* CaPd₂Tl (I4/mmm, No. 139), (102) surface plane: ML-RPBE RPBE E_ad(OOH) 2.56 eV
* Pd₃Ga₂Te (Cmcm, No. 63), (010) surface plane: ML-RPBE energy of hydrogen adsorption with the revised Perdew–Burke–Ernzerhof (RPBE) functional 0.19 eV
* YPt (I2₁3, No. 199), (110) surface plane: ML-RPBE RPBE E_ad(CO) -1.21 eV
* W₂CuSn (F-43m, No. 216), (110) surface plane: an ML model of the study of adsorption in HSE06 (starting from r²SCAN's structures) oxygen adsorption energy calculated with the HSE06 hybrid functional -1.19 eV
* Nb5Be2B4 (Cmmm), (130) surface: an ML model of the study of adsorption in HSE06 (starting from r²SCAN+rVV10's structures) CO adsorption energy (HSE06) -2.49 eV
* GeIn₄Se₇ (P-3m1, No. 164), (10-13) surface plane: an ML model of the study of adsorption in HSE06 (starting from r²SCAN+D4's structures) CO adsorption energy (HSE06) -0.36 eV
* CuMgNiCoSe₄ (P2₁/m, No. 11), (100) surface plane: ML-RPBE energy of nitrogen adsorption with the revised Perdew–Burke–Ernzerhof (RPBE) functional 1.83 eV
* Ta₂FePd (P4/mmm, No. 123), (102) surface plane: ML-DFT-r2SCAN E_ads(O) from r2SCAN -2.68 eV
* BeCdSeS (P3m1, No. 156), (11-20) surface plane: an ML model of the study of adsorption in HSE06 (starting from r²SCAN+rVV10's structures) CO adsorption energy (HSE06) -0.46 eV
* Mo₂IrB₂ (Immm, No. 71), (010) surface plane: an ML model of the study of adsorption in HSE06 (starting from r²SCAN's structures) fluorine adsorption energy calculated with the HSE06 hybrid functional -1.02 eV
* Ca2ThO3 (P-3m1), (01-11) surface: an ML model of the study of adsorption in HSE06 (starting from r²SCAN's structures) hydrogen adsorption energy calculated with the HSE06 hybrid functional -0.95 eV
* Nb₃Pt₂ (P-1, No. 2), (-211) surface plane: ML-RPBE energy of chlorine adsorption with the revised Perdew–Burke–Ernzerhof (RPBE) functional -2.02 eV
* InPt2Sc3 (C2/m), (20-1) surface: an ML model of the study of adsorption in HSE06 (starting from r²SCAN's structures) hydrogen adsorption energy calculated with the HSE06 hybrid functional -0.66 eV
* Zr₄Ni₃Pt (Pmm2, No. 25), (001) surface plane: ML-RPBE RPBE E_ad(CO) -1.64 eV
* Mg17MnAl11 (Cm), (010) surface: an ML model of the study of adsorption in HSE06 (starting from r²SCAN's structures) chlorine adsorption energy calculated with the HSE06 hybrid functional -1.96 eV
* Sc₂CoCu (P4/mmm, No. 123), (100) surface plane: ML-RPBE energy of oxygen adsorption with the revised Perdew–Burke–Ernzerhof (RPBE) functional -2.79 eV